glassy Ge0.33As0.24Te0.19Se0.24 by ML-DFT (r2SCAN) (remark: a learned potential made the glass) => DC dielectric constant 18
KCdBr3 (space group Pnma), (120) surface by ML-DFT (r2SCAN) => VBM depth below vacuum 6.8 eV
Nb5Ti11S16 (space group C2/m, no. 12), neutral S vacancy defect, S-rich by ML-DFT (PBEsol) => defect formation energy 3.7 eV
Cu4In9LaC (space group P-1, no. 2), In vacancy (Vac_In) diffusion, path: the easiest by ML-r²SCAN on a learned potential's paths => E_m 0.5 eV
Ba0.5Ca0.5Hf0.25Sn0.75O3/Ba0.5Pb0.5Hf0.75Ti0.25O3 on SrSnO3(001) by an ML model of a dielectric-dependent hybrid+SOC (remark: this method failed a lab check) => barrier height for electrons going from Ba0.5Ca0.5Hf0.25Sn0.75O3 to Ba0.5Pb0.5Hf0.75Ti0.25O3 -0.2 eV
ordered InAs0.875P0.125 (space group F-43m, no. 216), P hopping between interstitial positions, ion charge: 2, path: the easiest by ML-r²SCAN on a learned potential's paths => E_m 0.8 eV
AuIn2/Si(001) interface by ML-r²SCAN with HSE06 band edges (remark: this method failed a lab check) => n-SBH 0.7 eV
Ca3TeSe6 (space group R3, no. 146) by ML-hybrid DFT (HSE06) => static k value 14